Formula & Space group & Method & Electron effective mass m* [m₀] \\
\hline
NaFe(SO$_{3}$)$_{2}$ & Pnma & ML-r2SCAN & 14 \\
Er$_{2}$(SeO$_{3}$)$_{3}$ (erbium selenite) & P-1 & ML-r2SCAN & 2.5 \\
C$_{2}$O$_{2}$N$_{2}$Br$_{2}$ & P2$_{1}$2$_{1}$2$_{1}$ & ML-r²SCAN+rVV10 & 8 \\
Cs5Ti3AuBr9Cl4 & Pm & ML-r²SCAN+rVV10 & 10 \\